Estimated by a model fitted to DFT

With ML-HSE06, we obtain for Ag on C's site next to Ti on C's site in C (space group Fd-3m) a fixed-charge binding energy (q = -2) of 2.81 eV. With surrogate HSE06, we obtain for the Be_i-N_i complex in 2H-AlN a binding energy in the neutral charge state of 2.74 eV.